Learned estimates of DFT results.

Q: What does ML-r²SCAN with hybrid band edges give for the interface between B0.9Sn0.1O1.45 and GaN (remark: a learned potential made the glass; this method failed a lab check)?
A: The electron injection barrier is 3.05 eV.

Task: estimate the ML-r²SCAN with hybrid band edges result for the interface between Sn0.8Nb0.2O2.1 and 4H-SiC (remark: a learned potential made the glass; this method failed a lab check).
Answer: electron injection barrier -1.40 eV

Task: estimate the ML-r²SCAN with hybrid band edges result for amorphous Ti0.9B0.1O1.19N0.51 on InP (remark: a learned potential made the glass; this method failed a lab check).
Answer: electron injection barrier 0.92 eV

Q: What does ML-r²SCAN with hybrid band edges give for the interface between Ti0.1Hf0.9O2 and Si (remark: a learned potential made the glass; this method failed a lab check)?
A: The electron injection barrier is 1.16 eV.

Task: estimate the ML-r²SCAN with hybrid band edges result for the interface between Zr0.7Be0.3O1.7 and GaN (remark: a learned potential made the glass; this method failed a lab check).
Answer: electron injection barrier 1.55 eV

Q: What does ML-r²SCAN with hybrid band edges give for the interface between Hf0.9Ac0.1O1.67N0.19 and 3C-SiC (remark: a learned potential made the glass; this method failed a lab check)?
A: The electron injection barrier is 2.25 eV.

Q: What does ML-r²SCAN with hybrid band edges give for the interface between B2Hf2O7 and GaAs (remark: a learned potential made the glass; this method failed a lab check)?
A: The electron injection barrier is 2.69 eV.

Q: What does ML-r²SCAN with hybrid band edges give for the interface between Ta0.9B0.1O1.75N0.44 and 4H-SiC (remark: a learned potential made the glass; this method failed a lab check)?
A: The electron injection barrier is -0.02 eV.

Task: estimate the ML-r²SCAN with hybrid band edges result for the interface between Y0.7Hf0.3ON0.43 and Si (remark: a learned potential made the glass; this method failed a lab check).
Answer: electron injection barrier 1.21 eV

Task: estimate the ML-r²SCAN with hybrid band edges result for the interface between Hf0.1Ge0.9O2 and 4H-SiC (remark: a learned potential made the glass; this method failed a lab check).
Answer: electron injection barrier 0.16 eV

Q: What does ML-r²SCAN with hybrid band edges give for amorphous Dy0.8Hf0.2O1.37N0.15 on 4H-SiC (remark: a learned potential made the glass; this method failed a lab check; 4f levels left out)?
A: The electron injection barrier is 0.07 eV.

Q: What does ML-r²SCAN with hybrid band edges give for the interface between Hf0.9Lu0.1O1.95 and GaN (remark: a learned potential made the glass; this method failed a lab check)?
A: The electron injection barrier is 1.86 eV.